# Values estimated by a neural network (not calculations)

Calculations on a film of Y(0001) on Al2O3(100) (β-gallia structure) with ML-r2SCAN+rVV10 with HSE06 band edges yield an electron barrier height of 1.43 eV. With ML-r2SCAN+rVV10 with HSE06 band edges, we obtain for a film of Pd(111) on MgF2(110) (rutile structure) an electron barrier height of 3.52 eV. With ML-r2SCAN+rVV10 with HSE06 band edges, we obtain for a film of Ga(010) on BeAl2O4(101) (olivine structure) an electron barrier height of 4.23 eV. Calculations on a film of Au(111) on CaSnO3(001) (orthorhombic perovskite structure) with ML-r2SCAN+rVV10 with HSE06 band edges yield an electron barrier height of 1.32 eV. Calculations on a film of Nb(110) on Sc2Si2O7(110) (thortveitite structure) with ML-r2SCAN+rVV10 with HSE06 band edges yield an electron barrier height of 1.55 eV. Calculations on Re(0001) on ZnO(11−20) (wurtzite structure) with ML-r2SCAN+rVV10 with HSE06 band edges yield an electron barrier height of -0.01 eV. Calculations on a film of Sb(0001) on AlN(11−20) (wurtzite structure) with ML-r2SCAN+rVV10 with HSE06 band edges yield an electron barrier height of 3.38 eV. With ML-r2SCAN+rVV10 with HSE06 band edges, we obtain for Pd(001) on ZnF2(110) (rutile structure) an electron barrier height of 1.85 eV.